crystal & symmetry & method & estimated bandgap energy [eV] \\
\hline
PtSrS2 & Cmcm & ML-HSE06 hybrid DFT & 1.09 \\
ordered Sc2Ti2Sb3Se0.5S0.5 & P4/mmm & ML-HSE06 hybrid DFT & 0.00 \\